ML-r2SCAN gives orthorhombic Fe2Ag9Zn in #38 an interband imaginary permittivity ε″ at 1.25 eV of 32.6. ML-r2SCAN predicts that orthorhombic HfAu4Ni3 in #47 has an interband imaginary permittivity ε″ at 1.25 eV of 35.7. ML-r2SCAN gives rhombohedral YPd3Cu2 in #166 an interband imaginary permittivity ε″ at 1.25 eV of 31.7. ML-r2SCAN predicts that cubic La2AgAl in #225 has an interband imaginary permittivity ε″ at 1.25 eV of 30.8. ML-r2SCAN gives orthorhombic W2Rh5Mg in #38 an interband imaginary permittivity ε″ at 1.25 eV of 36.2. ML-r2SCAN gives La2ScLi4Sb3 in P-4m2 an interband imaginary permittivity ε″ at 1.25 eV of 12.4. ML-r2SCAN gives hexagonal Ti2Ga in #194 an interband imaginary permittivity ε″ at 1.25 eV of 25.4. ML-r2SCAN predicts that orthorhombic Zr18Nb2AlCo5Ru10 in #25 has an interband imaginary permittivity ε″ at 1.25 eV of 33.2. ML-r2SCAN predicts that tetragonal Ni2Ir5InB2 in #127 has an interband imaginary permittivity ε″ at 1.25 eV of 33.2. ML-r2SCAN gives orthorhombic Ca4NiAu8 in #25 an interband imaginary permittivity ε″ at 1.25 eV of 21.1. ML-r2SCAN gives BaAuPt4 in F-43m an interband imaginary permittivity ε″ at 1.25 eV of 31.2. ML-r2SCAN predicts that cubic Nb3Ag in #223 has an interband imaginary permittivity ε″ at 1.25 eV of 46.8. ML-r2SCAN predicts that monoclinic Mg4PdAg5 in #12 has an interband imaginary permittivity ε″ at 1.25 eV of 7.0. ML-r2SCAN predicts that Mg2HfZr9 in P4/mmm has an interband imaginary permittivity ε″ at 1.25 eV of 41.1. ML-r2SCAN gives monoclinic Y2Pd2Ru in #12 an interband imaginary permittivity ε″ at 1.25 eV of 28.4. ML-r2SCAN gives Ti2Zn2Ga2Ir5Rh5 in I4/mmm an interband imaginary permittivity ε″ at 1.25 eV of 31.3. ML-r2SCAN gives Sr2ZnGa3Ge4 in P-4m2 an interband imaginary permittivity ε″ at 1.25 eV of 14.2. ML-r2SCAN+rVV10 predicts that orthorhombic Mo3Te in #65 has an interband imaginary permittivity ε″ at 1.25 eV of 23.0. ML-r2SCAN gives orthorhombic Zr8ScTi3Nb4N16 in #51 an interband imaginary permittivity ε″ at 1.25 eV of 21.1. ML-r2SCAN gives hexagonal YNi6Si4 in #187 an interband imaginary permittivity ε″ at 1.25 eV of 22.4. ML-r2SCAN gives orthorhombic Al4Ge3Pt7 in #60 an interband imaginary permittivity ε″ at 1.25 eV of 27.0. ML-r2SCAN predicts that ThYRhPt in P4mm has an interband imaginary permittivity ε″ at 1.25 eV of 19.2. ML-r2SCAN predicts that tetragonal Mn2CoRu in #123 has an interband imaginary permittivity ε″ at 1.25 eV of 30.2. ML-r2SCAN predicts that cubic TiRhSiSn in #216 has an interband imaginary permittivity ε″ at 1.25 eV of 22.0. ML-r2SCAN+rVV10 predicts that Sr2La4Tl3O2 in I4/mmm has an interband imaginary permittivity ε″ at 1.25 eV of 19.5. ML-r2SCAN gives tetragonal Sr2Ag4Sn3Ge in #115 an interband imaginary permittivity ε″ at 1.25 eV of 18.5. ML-r2SCAN predicts that tetragonal PdCuGa in #123 has an interband imaginary permittivity ε″ at 1.25 eV of 14.9. ML-r2SCAN predicts that hexagonal DyAuIr in #186 has an interband imaginary permittivity ε″ at 1.25 eV of 26.2. ML-r2SCAN predicts that monoclinic Hf2Sn3 in #11 has an interband imaginary permittivity ε″ at 1.25 eV of 32.4. ML-r2SCAN+rVV10 predicts that monoclinic La6SbP2S3 in #12 has an interband imaginary permittivity ε″ at 1.25 eV of 1.04. ML-r2SCAN gives monoclinic PdGa3Ge4 in #6 an interband imaginary permittivity ε″ at 1.25 eV of 39.4. ML-r2SCAN predicts that cubic SiRh4Ge12 in #204 has an interband imaginary permittivity ε″ at 1.25 eV of 28.8.